Surrogate-model predictions

ML-estimated r²SCAN+rVV10 predicts that Fm-3m AcH2(111) on I4/mcm CuAl2(110) has a work of separation of 1.7 J/m². ML-estimated r²SCAN+rVV10 gives cubic NbO(100)/tetragonal LaOF(101) (remark: this method failed a lab check: work of separation) a work of separation of 1.1 J/m². ML-estimated r²SCAN+rVV10 gives orthorhombic ScSi(111)/hexagonal LaZn₅(10-10) a work of separation of 2.1 J/m². ML-estimated r²SCAN+rVV10 predicts that C40 TaGe₂(0001)/hexagonal TaB₂(10-11) has a work of separation of 3.1 J/m².